All results below come from a machine-learned surrogate that estimates what the named method would give; none is a calculation or measurement. Some random noise has been added.

Note that the ML-HSE cluster binding energy (isolated neutral vacancy and dopants minus the neutral cluster) for a cluster of one As and one Si substituted next to a vacancy in diamond-cubic Ge is 1.7 eV.
For a complex of a Ga substitutional and a N substitutional in Si, the pairing energy for neutral pair from neutral constituents (> 0 is attractive) at the ML-HSE level of theory is 2.0 eV.
Within the ML-HSE approximation, the binding energy of the complex (neutral defects, positive = bound) for an O interstitial adjacent to a Fe interstitial in diamond-cubic Ge (Fd-3m) takes the value about 0.8 eV.
As for Cu on Ge's site next to Fe on Ge's site in diamond-cubic Ge (Fd-3m), the pairing energy (neutral pair from neutral constituents, positive means attraction) with ML-HSE comes out at about 0.6 eV.
This section concerns the Al interstitial bound to a vacancy with one Bi on neighbouring lattice sites in diamond-cubic Ge (Fd-3m), whose capture energy (drop in energy on adding one neutral interstitial to the neutral cluster) in ML-HSE is 4.1 eV.
If ML-HSE is used for a dopant-vacancy complex of composition AsV in germanium with an interstitial N atom attached, the resulting sequential binding energy (energy with which the preformed neutral cluster holds one further neutral interstitial) is about 3.1 eV.
At the ML-HSE level, the binding energy for neutral defects (isolated defects minus complex) for interstitial Au next to interstitial Nb in zinc-blende SiGe (F-43m, an ordered alloy) is 1.1 eV.
For Co on Si's site next to W on Ge's site in zinc-blende SiGe (F-43m, an ordered alloy), the ML-HSE Eb for neutral defects (positive means attraction) is 1.41 eV.
The binding energy (positive if they attract) (between neutral defects) obtained with ML-HSE for the O_i–As_Ge complex in diamond-cubic Ge (Fd-3m) is 0.3 eV.
What does ML-HSE give for the binding energy E_b for neutral defects (energy cost of separating the pair) of substitutional Nb next to substitutional Zn in silicon? 1.79 eV.
Here the binding energy (positive if they attract) (between neutral defects) for interstitial Hf next to interstitial Zr in diamond cubic Si (Fd-3m) is given by ML-HSE as 1.76 eV.
The ML-HSE value of the complex binding energy for neutral pair from neutral constituents (isolated defects minus complex) for As on Si's site next to Br on Ge's site in zinc-blende SiGe (F-43m, an ordered alloy) is 1.64 eV.
Within ML-HSE, the stepwise interstitial binding energy for one Au atom in an interstitial position added to the dopant-decorated vacancy AsV in diamond-cubic Ge (Fd-3m) (remark: all defects neutral) comes to 4.6 eV.
As for Na on Ge's site next to interstitial W in diamond-cubic Ge (Fd-3m), the association energy (neutral pair from neutral constituents, energy released on pairing) with ML-HSE comes out at 2.6 eV.
[ML-HSE] The E_bind (neutral pair from neutral constituents, energy cost of separating the pair) for the complex formed by manganese substituting for silicon and ruthenium at an interstitial site in zinc-blende SiGe (F-43m, #216, atomically ordered alloy) is about 2.01 eV.
Q: What is the ML-HSE E<sub>bind</sub> (> 0 is attractive) for neutral pair from neutral constituents for interstitial Cr next to interstitial Zr in diamond cubic Si (Fd-3m)? A: 1.2 eV.
For a system consisting of the defect in diamond-cubic germanium (Fd-3m, no. 227) made by adding an interstitial S atom to the N4V cluster, the ML-HSE interstitial binding energy (relative to the existing neutral cluster and a distant neutral interstitial, positive if bound) is 1.8 eV.
